Surrogate-model predictions for materials that may not exist:

With ML-HSE, we obtain for In3GaFe4Ni16 (R-3c, No. 167) a predicted band gap of 0.0 eV.
Calculations on LiGeBS4 (I-4, No. 82) with ML-HSE yield a predicted band gap of 3.6 eV.
With ML-HSE, we obtain for MgSbO(PO4) (C2/c) a predicted band gap of 4.6 eV.
With ML-HSE, we obtain for Ca2AlMoO6 (P2_1/c, No. 14) a predicted band gap of 1.3 eV.
Calculations on Cs2Ta2CBrO9 (P3m1) with ML-HSE yield a predicted band gap of 0.4 eV.
Calculations on CaB2TeO6 (R-3, No. 148) with ML-HSE yield a predicted band gap of 4.2 eV.
With ML-DD-r²SCANH with spin-orbit coupling, we obtain for SrGa2Te2Se2 (C2/m, No. 12) a predicted band gap of 2.0 eV.
Calculations on Sr8Hf4Ge3PbO24 (P-4, No. 81) with ML-HSE yield a predicted band gap of 4.0 eV.
With ML-HSE, we obtain for CsPdF5 (P2_12_12_1, No. 19) a predicted band gap of 3.6 eV.
With ML-HSE, we obtain for Th2MgO5 (P4/nmm) a predicted band gap of 4.6 eV.
Calculations on GaAl3Sb2As2 (C2) with ML-HSE yield a predicted band gap of 1.6 eV.
With ML-HSE, we obtain for Ba8Ti7SiO24 (P2_12_12_1, No. 19) a predicted band gap of 4.0 eV.
Calculations on Mg2Al2Te2S3 (P-3m1) with ML-HSE yield a predicted band gap of 2.9 eV.
Calculations on LaMoHf2C4 (P1, No. 1) with ML-HSE yield a predicted band gap of 0.0 eV.
With ML-HSEsol, we obtain for Al4GeTe4 (I-4, No. 82) a predicted band gap of 2.1 eV.
Calculations on cubic antiperovskite Na3HTe with ML-HSE yield a predicted band gap of 3.6 eV.
Calculations on Ca2ReO4 (I4/m, No. 87) with ML-HSE yield a predicted band gap of 2.2 eV.
With ML-G₀W₀@HSE06 with spin-orbit coupling, we obtain for Cs7Sr7YH22I2 (P-1, No. 2) a predicted band gap of 4.9 eV.
With ML-GW (G₀W₀@r²SCAN), we obtain for GaNF (P-3m1) a predicted band gap of 4.3 eV.
With ML-HSE, we obtain for C26H29NO6 (P1) a predicted band gap of 4.0 eV.
Calculations on BaZr2Al2O (P4/mmm, No. 123) with ML-HSE yield a predicted band gap of 0.0 eV.
Calculations on CaInReF6 (P63/mmc) with ML-HSE yield a predicted band gap of 3.4 eV.
Calculations on GeS (R-3m) with ML-DD-r²SCANH with spin-orbit coupling yield a predicted band gap of 0.8 eV.
Calculations on Cs4ScIn2BiF12 (Fm-3m, No. 225) with ML-HSE yield a predicted band gap of 3.9 eV.